Learned estimates of DFT results (not first-principles results):

Compound, Space group, System, Method, Result
Cu4Si4Te3O9, P-1, at 300 K, ML-r²SCAN, isotopically pure κ_ph 1.83 W/mK
YMgBeNb3O11, C2/m, -, ML-r²SCAN, r2SCAN-BTE orientationally averaged lattice thermal conductivity at room temperature in the isotopically pure limit 3.7 W/mK
Ca3Y2Ti6Pb3O21, Pbcm, at 300 K, ML-r²SCAN, isotopically pure κ_ph 1.80 W/mK
Ra5In4Te4S7, Imm2, -, ML-r²SCAN, r2SCAN-BTE orientationally averaged lattice thermal conductivity at room temperature in the isotopically pure limit 0.94 W/mK
Ca2OCl2, Cmc21, -, ML-r²SCAN, r2SCAN-BTE orientationally averaged lattice thermal conductivity at room temperature in the isotopically pure limit 2.19 W/mK
Cs3RbPb2Si2, I-42d, -, ML-r²SCAN+rVV10, r2SCAN-BTE orientationally averaged lattice thermal conductivity at room temperature in the isotopically pure limit 0.262 W/mK
KHfON, R-3, -, ML-r²SCAN, r2SCAN-BTE orientationally averaged lattice thermal conductivity at room temperature in the isotopically pure limit 7.9 W/mK
Cu6GeMoS8, F-43m, -, ML-r²SCAN, r2SCAN-BTE orientationally averaged lattice thermal conductivity at room temperature in the isotopically pure limit 6.8 W/mK
Al3GaGe2B2O13, Pna21, temperature: 300, ML-r²SCAN, r2SCAN-BTE orientationally averaged lattice thermal conductivity at room temperature in the isotopically pure limit 11.8 W/mK
YGaOSe2, P4/nmm, at 300 K, ML-r²SCAN, isotopically pure κ_ph 6.3 W/mK
Tl3SnZrS4I, P21/c, -, ML-r²SCAN+rVV10, r2SCAN-BTE orientationally averaged lattice thermal conductivity at room temperature in the isotopically pure limit 0.49 W/mK
Eu2Mg3TiB2O11, P3, at 300 K, ML-r²SCAN, isotopically pure κ_ph 3.6 W/mK